| Compound | Space group | Case | Functional | Ionisation energy [eV] |
|---|---|---|---|---|
| Cu2GaBS4 | I-42m | (102) surface | ML-r²SCAN | 5.36 |